Values estimated by a neural network for real and hypothetical materials (not first-principles results)

ML-r²SCAN+U+rVV10 predicts that Cs<sub>2</sub>NiI<sub>5</sub> in No. 107 has a hole effective mass of 0.9 m0.
ML-r²SCAN gives Hf2W4Co6Si in R-3m a bulk modulus of 256 GPa.